Approximate values from a learned model for real and hypothetical materials (not first-principles results)

When Sc3AgO(111) surface (Pm-3m) is calculated with ML-r2SCAN meta-GGA, the surface energy per unit area is 1.53 J/m^2.
When Pb3ZnO4(11-20) surface (R-3c) is calculated with ML-r2SCAN meta-GGA, the surface energy per unit area is 0.17 J/m^2.
When the (001) surface of CaRhGa4 (Pmma) is calculated with ML-r2SCAN+rVV10, the surface energy per unit area is 1.14 J/m^2.
When the (010) surface of HgBaLaSi3O9 (P-1) is calculated with ML-r2SCAN meta-GGA, the surface energy per unit area is 0.55 J/m^2.